## MgPd(110) (Pm3̄m) contact on lanthanum copper oxysulfide (102) (P4/nmm), lattice match 3
ML-r²SCAN+rVV10 with HSE06 band edges results
remark: this method failed a lab check
n-type Schottky barrier: 1.58 eV

## I4/mmm TaNi2(001) on R-3m RbNdS2(10-14)
ML-r²SCAN+rVV10 with HSE06 band edges results
remark: this method failed a lab check; 4f levels left out
n-type Schottky barrier: 0.68 eV

## Fm-3m Cu(100) on P6222 CrSi2(10-10)
ML-r²SCAN+rVV10 with HSE06 band edges results
remark: this method failed a lab check
n-type Schottky barrier: 1.14 eV

## dinickel silicide (001) (Pnma) contact on alumina(0001) (R3̄c)
ML-r²SCAN+rVV10 with HSE06 band edges results
remark: this method failed a lab check
n-type Schottky barrier: 4.46 eV

## I4/mmm TiAl3(001) on Fm-3m AgCl(100)
ML-r²SCAN+rVV10 with HSE06 band edges results
remark: this method failed a lab check
n-type Schottky barrier: 0.41 eV

## PtCoO₂(0001) (R3̄m) contact on lanthanum disilicate (100) (P2₁/c)
ML-r²SCAN+rVV10 with HSE06 band edges results
remark: this method failed a lab check
n-type Schottky barrier: 3.34 eV

## niobium-tin(100) (Pm3̄n) contact on InGaN₂(100) (Pmc2₁) [wurtzite (11-20)]
ML-r²SCAN+rVV10 with HSE06 band edges results
remark: this method failed a lab check
n-type Schottky barrier: -0.11 eV

## zirconium nitride (100) (Fm3̄m) contact on indium monoselenide (0001) (R3m)
ML-r²SCAN+rVV10 with HSE06 band edges results
remark: this method failed a lab check
n-type Schottky barrier: 0.13 eV